Approximate values: calculated results with some random noise added.

In the approximate r²SCAN (Ansatz, on VASP's structure) description of sample 1 of the contact of amorphous Ti0.50Si0.50 on silicon with Si replaced by B at plane 5, site 1 (4 Si neighbours), the E_seg relative to the bulk is -0.62 eV.
For the GaAs/Ge(110) interface, we find the approximate r²SCAN VBM of GaAs relative to Ge to be -0.6 eV.
What does approximate HSE06 give for the binding energy of the complex (neutral pair from neutral constituents, energy cost of separating the pair) of O on S's site next to a vacancy of S in 2H-MoS2 (P63/mmc)? about -0.12 eV.
Q: What is the approximate r²SCAN+rVV10 with HSE06 band edges CBM of Te relative to TiCoSb for Te(10-10) on top of TiCoSb(100)? A: about -0.85 eV.
For N_Te–H_i in ZnTe (zinc telluride), approximate HSE06 gives the binding energy of the complex (Fermi level in the middle of the gap, energy cost of separating the pair) as about 2.60 eV.
